A fitted model's guesses

[ML-G0W0 with spin-orbit coupling] monoclinic Rb2Y2B2TeO10 (P2_1/c): estimated band gap = 6.05 eV
[ML-HSE06] tetragonal NaCrN2 (I-42d): estimated band gap = 0.43 eV
[ML-HSE06] tetragonal YZrGe (P4/nmm): estimated band gap = 0.00 eV
[ML-DD-r2SCANH with spin-orbit coupling] triclinic Rb5NaBeTe4 (P1): estimated band gap = 3.68 eV
[ML-HSE06] cubic Cr3Se4 (Fd-3m): estimated band gap = 0.00 eV
[ML-HSE06] triclinic C18H24Sb2O4Rb (P-1): estimated band gap = 3.40 eV
[ML-HSE06] orthorhombic Na2Mn2Te9Cl14 (Pnma): estimated band gap = 1.94 eV
[ML-HSE06] RuMoS4 (P-6): estimated band gap = 1.48 eV